Machine-learning estimates, not calculations

compound	method	remark	result
AgMg(110) on TaN(001) (rock salt structure)	ML-predicted r²SCAN+rVV10	this method has passed no lab check, and failed one on pairs that react	ideal work of separation (W_sep) 1.56 J/m²
Fm-3m ZrN(100)/Immm LiC(011) stack	ML-predicted r²SCAN+rVV10	this method failed a lab check: work of separation	separation work 1.51 J/m²
R32 Ni3S2(10-11)/R3m MoS2(0001) stack	ML-predicted r²SCAN+rVV10	this method failed a lab check: work of separation	separation work 0.51 J/m²
Fm-3m ZrN(100)/P63/mmc V2AlC(0001) stack	ML-predicted r²SCAN+rVV10	-	separation work 2.91 J/m²
Pm-3m Ti3AlN(110)/Pnma Cr3C2(100) stack	ML-predicted r²SCAN+rVV10	-	separation work 4.91 J/m²
Fm-3m TiN(100) on I-4 Cu2ZnSnS4(001)	ML-predicted r²SCAN+rVV10	this method failed a lab check: work of separation	separation work 0.96 J/m²
Pnma Ca3SiO(110) on R-3m Ba2NF(01-12)	ML-predicted r²SCAN+rVV10	-	separation work 1.27 J/m²
I41/amd Sn(110)/Pnnm RuAs2(001) stack	ML-predicted r²SCAN+rVV10	this method failed a lab check: work of separation	separation work 1.78 J/m²
Fm-3m LuS(100) on Pm-3m HoTl(111)	ML-predicted r²SCAN+rVV10	-	separation work 1.36 J/m²
Fm-3m Cu(111)/Pnma Ca3SiO(001) stack	ML-predicted r²SCAN+rVV10	this method failed a lab check: work of separation	separation work 1.43 J/m²
P-3m1 SrZn2As2(10-11)/I-42d ZnCN2(110) stack	ML-predicted r²SCAN+rVV10	-	separation work 0.54 J/m²
F-43m GaP(110)/Fm-3m K2Pt(110) stack	ML-predicted r²SCAN+rVV10	-	separation work 0.96 J/m²
Be(0001) on SrO(001) (rock salt structure)	ML-predicted r²SCAN+rVV10	this method failed a lab check: a work of adhesion's change between two substrates	ideal work of separation (W_sep) 0.75 J/m²
F-43m GaSb(111)B/F-43m CdSe(111)A stack	ML-predicted r²SCAN+rVV10	-	separation work 1.39 J/m²
Pnma IrGe(011)/Fm-3m Pt(100) stack	ML-predicted r²SCAN+rVV10	-	separation work 3.51 J/m²
P63/mmc Cr2AlC(0001)/R-3c GaF3(10-14) stack	ML-predicted r²SCAN+rVV10	this method failed a lab check: work of separation	separation work 1.97 J/m²
Pm-3m FeNi3(110)/I4/mcm Mo5Ge3(110) stack	ML-predicted r²SCAN+rVV10	-	separation work 4.71 J/m²
Fd-3m NdPt2(100)/P63/mcm Hf5Ge3(10-10) stack	ML-predicted r²SCAN+rVV10	-	separation work 3.8 J/m²
P63/mmc Ti3SiC2(0001)/P-31m Ta2N(0001) stack	ML-predicted r²SCAN+rVV10	-	separation work 6.21 J/m²
R-3m SrZrN2(10-14)/P4/nmm AgLaOS(102) stack	ML-predicted r²SCAN+rVV10	-	separation work 0.99 J/m²
P6222 CrSi2(10-10)/Pnnm OsSb2(110) stack	ML-predicted r²SCAN+rVV10	-	separation work 2.61 J/m²
P4/mmm CuAu(001) on Fm-3m Ar(110)	ML-predicted r²SCAN+rVV10	this method failed a lab check: work of separation	separation work 0.2 J/m²
P63/mmc Be(10-11)/Fd-3m LaRh2(111) stack	ML-predicted r²SCAN+rVV10	-	separation work 2.75 J/m²
P4mm BaTiO3(210) on Cmcm SnSe(111)	ML-predicted r²SCAN+rVV10	-	separation work 0.91 J/m²
NiAl(110)/PdSi(011) interface	ML-predicted r²SCAN+rVV10	this method has passed no lab check, and failed one on pairs that react	ideal work of separation (W_sep) 2.49 J/m²
Pm-3m PdCu3(110) on I4/mmm WSi2(001)	ML-predicted r²SCAN+rVV10	-	separation work 3.78 J/m²
I4/mmm WSi2(101)/Cmcm ZrSi2(021) stack	ML-predicted r²SCAN+rVV10	-	separation work 2.78 J/m²
Pbcn FeAl3Si2(001)/R-3m Y2C(0001) stack	ML-predicted r²SCAN+rVV10	-	separation work 2.69 J/m²
Cmcm Pd3Te2(110) on Pnma BaH2(001)	ML-predicted r²SCAN+rVV10	this method failed a lab check: work of separation	separation work 1.55 J/m²
Na(110) on Si3N4(10−10) (α-silicon nitride structure)	ML-predicted r²SCAN+rVV10	this method failed its lab check	ideal work of separation (W_sep) 1.55 J/m²
R-3m BaGeF6(10-10) on F-43m BeS(110)	ML-predicted r²SCAN+rVV10	-	separation work 0.26 J/m²
Pb(111)/Ta3N5(110) interface	ML-predicted r²SCAN+rVV10	this method failed its lab check	ideal work of separation (W_sep) 0.82 J/m²